{"compound": "orthorhombic La₆NiP₈Os₂Pd₈O₉", "space_group": "C222, #21", "method": "ML-hybrid DFT (HSE06)", "estimated energy band gap [eV]": 0.0}
{"compound": "NaNb₀.₇₅Ta₀.₂₅O₃/KNb₀.₅Ta₀.₅O₃ heterojunction, strained to LSAT (001)", "method": "an ML model of a dielectric-dependent hybrid + SOC", "remark": "this method failed a lab check", "ΔEv (first layer relative to the second layer) [eV]": 0.0}
{"compound": "amorphous Sn53Ti47 oxide", "method": "ML-r2SCAN+rVV10", "remark": "a learned potential made the glass", "elastic modulus (E) [GPa]": 124}
{"compound": "monoclinic strontium nickel tungsten oxide (Sr₂NiWO₆)", "space_group": "P2₁/c, #14", "method": "ML-DFT (r2SCAN)", "electron band mass [m_0]": 4}
{"compound": "(110)-oriented cubic intermetallic Sc₁₁Os₄ surface", "space_group": "Fm3̄m, #225", "method": "ML-DFT (r2SCAN)", "specific surface energy [J m-2]": 1.6}
{"compound": "(100)-oriented monoclinic CuZnInIrTeO₈ surface", "space_group": "P2₁, #4", "method": "ML-DFT (r2SCAN)", "ionization energy [eV]": 5.4}
{"compound": "orthorhombic rubidium lithium lead chloride (Rb₂LiPbCl₅)", "space_group": "Cmc2₁, #36", "method": "ML-r2SCAN+rVV10", "hole mass [m_0]": 2.4}
{"compound": "KNbO3/La0.5Bi0.5LuO3 on KTaO3(001)", "method": "an ML model of a dielectric-dependent hybrid + SOC", "remark": "this method failed a lab check", "ΔEc (second layer relative to the first layer) [eV]": 2.0}
{"compound": "Pb(111) on LiYF4(112) (scheelite structure)", "method": "ML-r2SCAN+rVV10 with HSE06 band edges", "barrier height ΦBn [eV]": 3.7}
{"compound": "(101)-oriented tetragonal intermetallic NbPd₄Pt₄ surface", "space_group": "I4/mmm, #139", "method": "ML-DFT (r2SCAN)", "workfunction [eV]": 4.9}
{"compound": "orthorhombic yttrium beryllium oxide (Y₂BeO₄)", "space_group": "Pnma, #62", "system": "at T = 300 K", "method": "ML-DFT (r2SCAN)", "isotopically pure κph [W/(m K)]": 4}
{"compound": "In₀.₉₃₇₅Al₀.₀₆₂₅As₀.₉₃₇₅Sb₀.₀₆₂₅/AlSb₀.₁₂₅As₀.₈₇₅ heterojunction, strained to GaAs (001)", "method": "ML-HSE06 + SOC", "remark": "this method failed a lab check", "ΔEv (first layer relative to the second layer) [eV]": 0.7}
{"compound": "Li24VGa7Ni8", "space_group": "I-42m", "method": "ML-DFT (r2SCAN)", "modulus of elasticity in shear [GPa]": 28}
{"compound": "cubic sodium selenide (111)/tetragonal barium triselenide (100) heterojunction", "method": "ML-r2SCAN+rVV10 with HSE06 band edges", "ΔEv (film relative to the substrate) [eV]": 0.3}
{"compound": "Pm-3m MgAg(110) on P-3m1 Ge2Sb2Te5(0001)", "method": "ML-r2SCAN+rVV10 with HSE06 band edges", "remark": "this method failed a lab check", "barrier height ΦBn [eV]": -0.1}
{"compound": "tetragonal intermetallic Sc₃CuY₄", "space_group": "P4/mmm, #123", "method": "ML-DFT-PBEsol", "modulus of elasticity in shear [GPa]": 28}